Machine-learned estimates follow: all values approximate what the named method would give, and none is a calculation or measurement. Some random noise has been added.

Note on the La–vacancy complex (LaGe–VSi) in zincblende SiGe (an ordered alloy): association energy (> 0 is attractive) for neutral pair from neutral constituents with estimated DFT-HSE06 is 3.3 eV.
Property: capture energy (drop in energy on adding one neutral interstitial to the neutral cluster); system: the defect in diamond cubic Si (Fd-3m) made by adding the chlorine interstitial to a vacancy with one Se on neighbouring lattice sites; estimated DFT-HSE06 value: 3.8 eV.
The pair binding energy for neutral pair from neutral constituents (energy released on pairing) for phosphorus incorporated on the silicon sublattice neighboring hydrogen incorporated on the germanium sublattice (P_{Si}–H_{Ge}) in zinc blende Si0.5Ge0.5 (ordered arrangement of the alloy atoms), according to estimated DFT-HSE06, is about 2.0 eV.
Estimated DFT-HSE06 puts the binding energy Eb for neutral defects (isolated defects minus complex) for Pdᵢ-Oᵢ in diamond-cubic germanium (#227) at 0.5 eV.
Estimated vacancy-dopant cluster binding energy (amount by which the neutral cluster lies below all its isolated neutral parts) for a dopant-vacancy complex of composition BP3V in Si-I (estimated DFT-HSE06): 5.9 eV.
What does estimated DFT-HSE06 give for the sequential binding energy (energy with which the preformed neutral cluster holds one further neutral interstitial) of a single hydrogen interstitial held at a single In3V defect in Si? 2.22 eV.
